# Surrogate-model predictions (not first-principles results)

With ML-r2SCAN+rVV10 with HSE06 band edges, we obtain for R-3m CaCN2(11-20) on Fm-3m HfO2(111) a valence band offset E_v(CaCN2) − E_v(HfO2) of 1.4 eV.
Calculations on melt-quenched amorphous GaAlOxNy (Ga:Al = 53:47, O:N = 91:9) with an ML model of a learned potential yield a mass density (ρ) of 3.7 g/cm^3.
With ML-r2SCAN+U, we obtain for Ni3ZrO5 (Pca21) a conduction-band effective mass of 5 m_0.
With ML-r2SCAN meta-GGA, we obtain for MgMn2Sn (Fm-3m) a heat of formation of 0.0 eV/atom.